At the ML-r2SCAN+U level, Ni4Co5FeSc4O18 (space group P-1) shows a log moment slope with log volume of 0.2.